{"compound": "Si3Al", "space_group": "Cmcm, No. 63", "method": "ML-r2SCAN meta-GGA", "plasma frequency [eV]": 3.9}
{"compound": "K3Cs3As2Se8", "space_group": "R3c, No. 161", "method": "ML-r2SCAN and r2SCAN+rVV10", "static permittivity": 7}